# Output of a DFT surrogate for possibly hypothetical materials (not calculations)

## CaSn0.5Ge0.5O3/NaTa0.5Sb0.5O3 interface grown on NdGaO3(001)
an ML model of a dielectric-dependent hybrid+SOC results
remark: this method failed a lab check
valence band offset Ev(CaSn0.5Ge0.5O3) − Ev(NaTa0.5Sb0.5O3): 0.2 eV

## KSbO3/PbSn0.25Ti0.75O3 interface grown on Ca0.5Pb0.5Zr0.5Ge0.5O3(001)
an ML model of a dielectric-dependent hybrid+SOC results
remark: this method failed a lab check
valence band offset Ev(KSbO3) − Ev(PbSn0.25Ti0.75O3): -1.4 eV

## CaSnO3/BiInO3 interface grown on SrTiO3(001)
an ML model of a dielectric-dependent hybrid+SOC results
remark: this method failed a lab check
valence band offset Ev(CaSnO3) − Ev(BiInO3): -1.7 eV

## Sr0.5Pb0.5SnO3/Sr0.5Ca0.5TiO3 interface grown on NdGaO3(001)
an ML model of a dielectric-dependent hybrid+SOC results
remark: this method failed a lab check
valence band offset Ev(Sr0.5Pb0.5SnO3) − Ev(Sr0.5Ca0.5TiO3): 0.6 eV

## KTaO3/SrZrO3 on Ba0.5Ca0.5Zr0.5Hf0.5O3(001)
an ML model of a dielectric-dependent hybrid+SOC results
remark: this method failed a lab check
valence band offset Ev(KTaO3) − Ev(SrZrO3): 0.5 eV

## β-Al1.5Ga0.5O3/β-Al0.75In0.25GaO3 on β-Al0.5Ga1.5O3(010)
an ML model of a dielectric-dependent hybrid+SOC results
remark: this method failed a lab check
valence band offset Ev(β-Al1.5Ga0.5O3) − Ev(β-Al0.75In0.25GaO3): -0.2 eV

## Ba0.5Pb0.5Hf0.5Ti0.5O3/LaAl0.25Sc0.75O3 interface grown on PbZrO3(001)
an ML model of a dielectric-dependent hybrid+SOC results
remark: this method failed a lab check
valence band offset Ev(Ba0.5Pb0.5Hf0.5Ti0.5O3) − Ev(LaAl0.25Sc0.75O3): 0.5 eV

## AgSbO3/K0.5Ag0.5TaO3 on LaInO3(001)
an ML model of a dielectric-dependent hybrid+SOC results
remark: this method failed a lab check
valence band offset Ev(AgSbO3) − Ev(K0.5Ag0.5TaO3): 0.4 eV

## YScO3/La0.5Y0.5ScO3 interface grown on SrZr0.75Ge0.25O3(001)
an ML model of a dielectric-dependent hybrid+SOC results
remark: this method failed a lab check
valence band offset Ev(YScO3) − Ev(La0.5Y0.5ScO3): 0.1 eV

## β-Al0.5In0.5GaO3/β-In0.25Ga1.75O3 interface grown on β-Al0.25Ga1.75O3(−201)
an ML model of a dielectric-dependent hybrid+SOC results
remark: this method failed a lab check
valence band offset Ev(β-Al0.5In0.5GaO3) − Ev(β-In0.25Ga1.75O3): 0.3 eV

## NaNbO3/La0.5Bi0.5LuO3 interface grown on SrTiO3(001)
an ML model of a dielectric-dependent hybrid+SOC results
remark: this method failed a lab check
valence band offset Ev(NaNbO3) − Ev(La0.5Bi0.5LuO3): -1.2 eV

## PbTi0.25Ge0.75O3/PbTiO3 interface grown on PrScO3(001)
an ML model of a dielectric-dependent hybrid+SOC results
remark: this method failed a lab check
valence band offset Ev(PbTi0.25Ge0.75O3) − Ev(PbTiO3): -0.2 eV

## β-In0.5Ga1.5O3/β-Al0.75In0.25GaO3 interface grown on β-Al0.25Ga1.75O3(−201)
an ML model of a dielectric-dependent hybrid+SOC results
remark: this method failed a lab check
valence band offset Ev(β-In0.5Ga1.5O3) − Ev(β-Al0.75In0.25GaO3): 0.3 eV

## β-Al0.5Ga1.5O3/β-Al0.25In0.25Ga1.5O3 on β-Al0.5Ga1.5O3(001)
an ML model of a dielectric-dependent hybrid+SOC results
remark: this method failed a lab check
valence band offset Ev(β-Al0.5Ga1.5O3) − Ev(β-Al0.25In0.25Ga1.5O3): 0.0 eV

## Ba0.5Ca0.5Hf0.25Sn0.75O3/SrZrO3 interface grown on KNbO3(001)
an ML model of a dielectric-dependent hybrid+SOC results
remark: this method failed a lab check
valence band offset Ev(Ba0.5Ca0.5Hf0.25Sn0.75O3) − Ev(SrZrO3): -0.2 eV

## BaHf0.25Ti0.75O3/SrSnO3 interface grown on SrTiO3(001)
an ML model of a dielectric-dependent hybrid+SOC results
remark: this method failed a lab check
valence band offset Ev(BaHf0.25Ti0.75O3) − Ev(SrSnO3): 0.8 eV

## SrHf0.25Sn0.75O3/PbZrO3 interface grown on SrTiO3(001)
an ML model of a dielectric-dependent hybrid+SOC results
remark: this method failed a lab check
valence band offset Ev(SrHf0.25Sn0.75O3) − Ev(PbZrO3): -1.5 eV

## β-Al0.25In0.25Ga1.5O3/β-Al0.75Ga1.25O3 interface grown on β-Al0.75Ga1.25O3(010)
an ML model of a dielectric-dependent hybrid+SOC results
remark: this method failed a lab check
valence band offset Ev(β-Al0.25In0.25Ga1.5O3) − Ev(β-Al0.75Ga1.25O3): 0.0 eV

## PbZrO3/CaSnO3 interface grown on GdScO3(001)
an ML model of a dielectric-dependent hybrid+SOC results
remark: this method failed a lab check
valence band offset Ev(PbZrO3) − Ev(CaSnO3): 1.6 eV

## β-Al0.75In0.25GaO3/β-Al1.25In0.5Ga0.25O3 interface grown on β-Al0.75In0.25GaO3(−201)
an ML model of a dielectric-dependent hybrid+SOC results
remark: this method failed a lab check
valence band offset Ev(β-Al0.75In0.25GaO3) − Ev(β-Al1.25In0.5Ga0.25O3): -0.1 eV

## Sr0.5Pb0.5Ti0.75Ge0.25O3/CaZr0.5Ge0.5O3 interface grown on KTa0.75Nb0.25O3(001)
an ML model of a dielectric-dependent hybrid+SOC results
remark: this method failed a lab check
valence band offset Ev(Sr0.5Pb0.5Ti0.75Ge0.25O3) − Ev(CaZr0.5Ge0.5O3): 1.4 eV

## SrTiO3/BaSnO3 interface grown on SrTiO3(001)
an ML model of a dielectric-dependent hybrid+SOC results
remark: this method failed a lab check
valence band offset Ev(SrTiO3) − Ev(BaSnO3): 0.9 eV

## BaZr0.5Sn0.5O3/PbZrO3 on Ca0.5Pb0.5HfO3(001)
an ML model of a dielectric-dependent hybrid+SOC results
remark: this method failed a lab check
valence band offset Ev(BaZr0.5Sn0.5O3) − Ev(PbZrO3): -1.4 eV

## KSbO3/SrSnO3 on PbSnO3(001)
an ML model of a dielectric-dependent hybrid+SOC results
remark: this method failed a lab check
valence band offset Ev(KSbO3) − Ev(SrSnO3): 0.4 eV

## β-Al0.25In0.25Ga1.5O3/β-Al0.5Ga1.5O3 interface grown on β-Al1.25In0.5Ga0.25O3(−201)
an ML model of a dielectric-dependent hybrid+SOC results
remark: this method failed a lab check
valence band offset Ev(β-Al0.25In0.25Ga1.5O3) − Ev(β-Al0.5Ga1.5O3): 0.1 eV

## La0.5Y0.5ScO3/Sr0.5Pb0.5Zr0.5Hf0.5O3 interface grown on PbZrO3(001)
an ML model of a dielectric-dependent hybrid+SOC results
remark: this method failed a lab check
valence band offset Ev(La0.5Y0.5ScO3) − Ev(Sr0.5Pb0.5Zr0.5Hf0.5O3): -0.7 eV

## β-In0.5Ga1.5O3/β-Al1.25In0.25Ga0.5O3 interface grown on β-Ga2O3(−201)
an ML model of a dielectric-dependent hybrid+SOC results
remark: this method failed a lab check
valence band offset Ev(β-In0.5Ga1.5O3) − Ev(β-Al1.25In0.25Ga0.5O3): 0.5 eV

## Ba0.5Ca0.5Zr0.75Sn0.25O3/PbTiO3 interface grown on BaSnO3(001)
an ML model of a dielectric-dependent hybrid+SOC results
remark: this method failed a lab check
valence band offset Ev(Ba0.5Ca0.5Zr0.75Sn0.25O3) − Ev(PbTiO3): -1.5 eV

## β-Al2O3/β-Al1.25In0.25Ga0.5O3 interface grown on β-Al0.75In0.25GaO3(001)
an ML model of a dielectric-dependent hybrid+SOC results
remark: this method failed a lab check
valence band offset Ev(β-Al2O3) − Ev(β-Al1.25In0.25Ga0.5O3): -0.1 eV

## Ca0.5Pb0.5SnO3/SrZrO3 interface grown on La0.5Bi0.5Sc0.5Lu0.5O3(001)
an ML model of a dielectric-dependent hybrid+SOC results
remark: this method failed a lab check
valence band offset Ev(Ca0.5Pb0.5SnO3) − Ev(SrZrO3): 1.1 eV

## KTaO3/LaSc0.75Y0.25O3 on KNbO3(001)
an ML model of a dielectric-dependent hybrid+SOC results
remark: this method failed a lab check
valence band offset Ev(KTaO3) − Ev(LaSc0.75Y0.25O3): -0.1 eV

## β-Al0.5In0.25Ga1.25O3/β-Al1.5In0.25Ga0.25O3 interface grown on β-Al0.75In0.25GaO3(001)
an ML model of a dielectric-dependent hybrid+SOC results
remark: this method failed a lab check
valence band offset Ev(β-Al0.5In0.25Ga1.25O3) − Ev(β-Al1.5In0.25Ga0.25O3): 0.4 eV